# Estimates from a network trained on simulations for real and hypothetical materials (not simulated directly)

formula; symmetry; functional; remark; highest-frequency Γ mode without LO–TO splitting [cm⁻¹]
SrGdCuTe2Se; P-1; ML-r2SCAN+rVV10; without LO-TO splitting; 177
Na5Mn2FeF12; P-1; ML-r2SCAN+U; without LO-TO splitting; 519
FeNbO4; P212121; ML-r2SCAN+U; without LO-TO splitting; 844
AgTl5O8; F-43m; ML-r²SCAN; without LO-TO splitting; 520
KCl; Cmcm; ML-r2SCAN+rVV10; without LO-TO splitting; 166
Na4CdO3; P-1; ML-r²SCAN; without LO-TO splitting; 498
Ra2GaSbS5; Pnma; ML-r2SCAN+rVV10; without LO-TO splitting; 389
Ba3Sr3TiIrO10; Fmm2; ML-r²SCAN; without LO-TO splitting; 723
NaZnAg2RuF13; Pna21; ML-r²SCAN; without LO-TO splitting; 655
Mg2Ta3PO12; C2; ML-HSE; without LO-TO splitting; 1034
Tl2PdF6; P-3m1; ML-r²SCAN; without LO-TO splitting; 559
CdSnSbP; Cc; ML-r2SCAN+rVV10; without LO-TO splitting; 327
Cu2NiO3; Pmmn; ML-r2SCAN+U; without LO-TO splitting; 571
CdMn3Te4; P-43m; ML-r2SCAN+rVV10; without LO-TO splitting; 196
Sr6PbO8; I4122; ML-r²SCAN; without LO-TO splitting; 471
GaFe8Cu16Sn7S32; I-42m; ML-r²SCAN; without LO-TO splitting; 357
Ba2ZnN2; I4/mmm; ML-r²SCAN; without LO-TO splitting; 689
Cs2Li3Cd2In3Te6S12; P-1; ML-r²SCAN; without LO-TO splitting; 400
La2Al24Sb8As21; P-43m; ML-r2SCAN+rVV10; without LO-TO splitting; 383
Cs3UO4(OH)2·3H2O; C2/c; ML-r²SCAN; without LO-TO splitting; 3728
Hf2Ti2NiSe8; P-6; ML-r²SCAN; without LO-TO splitting; 293
SrZn15S16; Pm; ML-r²SCAN; without LO-TO splitting; 359
brenkite (Ca2(CO3)F2); -; ML-r²SCAN; without LO-TO splitting; 1568
AsSe; P21/c; ML-r2SCANh; without LO-TO splitting; 287